A fitted model's guesses for real and hypothetical materials.

With ML-r2SCAN meta-GGA, we obtain for Ti4Ir2Zn3 (space group C2/m, no. 12) a rms Fermi velocity of 2.53 ×10⁵ m/s.
With ML-r2SCAN meta-GGA, we obtain for Sr2TiZn4Si4 (space group C2/m, no. 12) an interband ε2 (0.5 eV) of 24.5.
Calculations on Ta3Co2Bi2 (space group I4/mmm) with ML-r2SCAN meta-GGA yield a Young's modulus of 60 GPa.
With ML-r2SCAN meta-GGA, we obtain for Ta6CrMn5 (space group P63/mmc, no. 194) a Young's modulus of 299 GPa.